These calculated values have been blurred a little, so none is exact

According to approximate DFT-HSE06, a substitutional C impurity at the Al site paired with H in an interstitial position in corundum (Al2O3) (remark: C_Al–H_i(-2) has rearranged away from the named sites) has a charge-state transition level (-2/0) referenced to the VBM of 5.91 eV.
At the approximate DFT-HSE06 level, N on O's site next to a vacancy of Zn in InGaZnO4 (space group P2/m) (an ordered alloy) (remark: N_O–v_Zn(+2) can rearrange into a lower defect; the host may rearrange around N_O–v_Zn(+2); the host may rearrange around N_O–v_Zn(+1); N_O–v_Zn can rearrange into a lower defect) shows a charge-state transition level (+1/+2) referenced to the VBM of 1.97 eV.